ML estimates for possibly hypothetical materials (not simulated directly).

Q: What does ML-r2SCAN+rVV10 give for glassy Ge–As–Sb–Te (20 at.% Ge, 10 at.% As, 4 at.% Sb and 66 at.% Te) (remark: a learned potential made the glass)?
A: The Young's modulus of elasticity is 20.3 GPa.

Task: estimate the ML-r2SCAN+rVV10 result for amorphous As29Si21Sb10Se40 (remark: a learned potential made the glass).
Answer: Young's modulus of elasticity 19.4 GPa

Task: estimate the ML-r2SCAN+rVV10 result for glassy W–Se–S (23 at.% W, 34 at.% Se and 43 at.% S) (remark: a learned potential made the glass).
Answer: Young's modulus of elasticity 29.7 GPa

Task: estimate the ML-r2SCAN+rVV10 result for glassy Ge–Si–Te–Se (20 at.% Ge, 10 at.% Si, 26 at.% Te and 44 at.% Se) (remark: a learned potential made the glass).
Answer: Young's modulus of elasticity 16.3 GPa